According to ML-r2SCAN, Cr5 Mo7 Rh1 Zr9 [P6₃/mmc] has a single-crystal elastic constant C12 of 108 GPa. At the ML-r2SCAN level, MnNb4Ga16Mo3 [P-3m1] shows a single-crystal elastic constant C12 of 92 GPa. According to ML-r2SCAN+rVV10, PO3 [C2/m] has a single-crystal elastic constant C12 of 26 GPa. According to ML-r2SCAN, Ga6 Ir9 Mn5 Pd2 [R3̄m] has a single-crystal elastic constant C12 of 161 GPa. At the ML-r2SCAN level, Ca1 Mg4 Y5 [P4/mmm] shows a single-crystal elastic constant C12 of 30 GPa. According to ML-r2SCAN, In1 Mg1 Pd1 Si1 [F4̄3m] has a single-crystal elastic constant C12 of 91 GPa. According to ML-r2SCAN, Al6 Co2 In7 Ni4 Zn2 [P6̄2m] has a single-crystal elastic constant C12 of 75 GPa. At the ML-r2SCAN level, Cu1 In2 Sr1 [Cmcm] shows a single-crystal elastic constant C12 of 27 GPa. At the ML-r2SCAN level, Ti2Ca2CoRhAl2 [P-4m2] shows a single-crystal elastic constant C12 of 37 GPa. According to ML-r2SCAN, Ra2Mg3H10 [C2/m] has a single-crystal elastic constant C12 of 23 GPa. According to ML-r2SCAN, Y6C2O2W [C2/m] has a single-crystal elastic constant C12 of 59 GPa. According to ML-r2SCAN, Ag1 Ca2 Ga2 Zr3 [Pm] has a single-crystal elastic constant C12 of 46 GPa. According to ML-r2SCAN, CaCuMn [P4/nmm] has a single-crystal elastic constant C12 of 25 GPa. At the ML-r2SCAN level, Fe6BeGa [Fm-3m] shows a single-crystal elastic constant C12 of 155 GPa. According to ML-r2SCAN+rVV10, Cs2 F4 I2 Pd1 [P3̄m1] has a single-crystal elastic constant C12 of 18 GPa. According to ML-r2SCAN+U, Mo1 O5 Rb3 [I4/mcm] has a single-crystal elastic constant C12 of 20 GPa. At the ML-r2SCAN level, Ir7 Sr4 Zn13 [Imm2] shows a single-crystal elastic constant C12 of 65 GPa. According to ML-r2SCAN, C2 Mn1 Nd1 [Pnma] has a single-crystal elastic constant C12 of 76 GPa. At the ML-r2SCAN level, Si15 Zr8 [P2₁/m] shows a single-crystal elastic constant C12 of 74 GPa. At the ML-r2SCAN level, B4 Mg1 Sc5 [P4/mmm] shows a single-crystal elastic constant C12 of 41 GPa. According to ML-r2SCAN, Al4 Ce1 Mg3 Sm3 Y1 [P6̄m2] has a single-crystal elastic constant C12 of 35 GPa. At the ML-r2SCAN level, Nb1 Sc1 Zn1 [I4mm] shows a single-crystal elastic constant C12 of 77 GPa. According to ML-r2SCAN, Bi1 Nb1 O6 Ti1 [P3̄1c] has a single-crystal elastic constant C12 of 134 GPa. According to ML-r2SCAN, Y3CoC3 [P41212] has a single-crystal elastic constant C12 of 68 GPa.